Surrogate-model predictions

β-Si$_3$N$_4$, Sr$_{Si}$–Li$_{i}$ center by ML-estimated hybrid DFT (HSE06) → binding energy (positive if they attract) (between neutral defects) 5.02 eV
cubic Sc$_2$O$_3$ in Ia$\bar{3}$, No. 206, C$_{O}$–Cr$_{i}$ center by estimated hybrid DFT (HSE06) → binding energy (positive if they attract) (C_O(-2) + Cr_i(0) → C_O–Cr_i(-2)) 1.02 eV